Estimates for ideal, clean interfaces

Crystal & Theory & Remark & Work of separation [J/m²] \\
\hline
tetragonal Sn (101)/cubic SrF2 (110) & estimated r2SCAN+rVV10 & this method failed a lab check: work of separation & 0.29 \\
cubic TmNiSb (110)/rhombohedral LaAlO3 (11-20) & estimated r2SCAN+rVV10 & - & 1.45 \\
I-4 Ni3P(110) on P6/mmm LaZn5(10-10) & estimated r2SCAN+rVV10 & - & 2.62 \\
cubic Nb (110)/orthorhombic Ca2SnO4 (010) & estimated r2SCAN+rVV10 & this method failed a lab check: work of separation & 3.67 \\
cubic Co2FeAl (110)/cubic Fe (100) & estimated r2SCAN+rVV10 & - & 4.44 \\
SrMoO3 (110) (cubic perovskite structure) covered by Ce (111) & estimated r2SCAN+rVV10 & this method has passed no lab check, and failed one on pairs that react & 2.89 \\
cubic YNiSb (110)/cubic SrS (100) & estimated r2SCAN+rVV10 & - & 0.85 \\
SrMoO3 (110) (cubic perovskite structure) covered by Co (0001) & estimated r2SCAN+rVV10 & this method has passed no lab check, and failed one on pairs that react & 2.04 \\
orthorhombic CrB (010)/orthorhombic LaRh (010) & estimated r2SCAN+rVV10 & - & 3.16 \\
cubic CdSe (110)/cubic BeS (110) & estimated r2SCAN+rVV10 & - & 0.25 \\
hexagonal ThNi2 (0001)/SnSe (100) (Pnma) & estimated r2SCAN+rVV10 & this method failed a lab check: work of separation & 1.94 \\
hexagonal YB2 (10-10)/cubic Pt (110) & estimated r2SCAN+rVV10 & - & 6.1 \\
Ti5Si3 (10−10) (Mn5Si3 structure) covered by Cu (001) & estimated r2SCAN+rVV10 & this method has passed no lab check, and failed one on pairs that react & 3.77 \\
hexagonal HfB2 (11-20)/orthorhombic Ba2PdF6 (111) & estimated r2SCAN+rVV10 & this method failed a lab check: work of separation & 1.55 \\
cubic HoHg (111)/hexagonal MoSe2 (0001) & estimated r2SCAN+rVV10 & this method failed a lab check: work of separation & 1.32 \\
orthorhombic V2C (010)/TaN (11-20) (P-6m2) & estimated r2SCAN+rVV10 & - & 5.22 \\